This document contains no calculations or measurements, only machine-learned estimates of what each named method would give. Some random noise has been added.

The table lists the ML-estimated r2SCAN+rVV10 relaxed work of separation (impurity left on the energetically preferred surface) for the Ag(001)/SiO2(111) (α-cristobalite type) interface with hydrogen at a coverage of 0.83 ML (remark: this method failed a lab check: a work of adhesion's change between two substrates) as about 0.9 J m⁻².
In the case of an overlayer of Co(0001) on HfO2(111) (baddeleyite type) with 1.2e15 atoms/cm² of nitrogen at the buried interface (remark: not checked against measurements), the separation energy per unit area (after relaxation, impurity kept on the side that minimizes the energy) from ML-estimated r2SCAN meta-GGA is 0.1 J m⁻².
The predicted relaxed film-substrate work of separation for rock salt-structured KCl(001) covered first with chromium impurities at 1.2e15 cm⁻² and then with Sn(100) (remark: not checked against measurements), using ML-estimated r2SCAN meta-GGA, is about 0.27 J m⁻².
For TiN(001) bonded to anti-CdI2-structured Ta2C(01-12) with 4.4e14 atoms/cm² of chlorine in between (remark: this method has passed no lab check, and failed one on pairs that react), the work of separation (relaxed separated slabs minus the joined interface, per unit area, with the impurity on its preferred side) at the ML-estimated r2SCAN+rVV10 level of theory is 0.41 J m⁻².
If you need the film-substrate work of separation (including relaxation, with the impurity remaining on the surface where it is more stable) for the Ag(111)/Fe2P-structured Pd2Si(10-11) interface after the addition of 0.17 ML of zirconium (remark: not checked against measurements), ML-estimated r2SCAN meta-GGA gives 2.0 J m⁻².
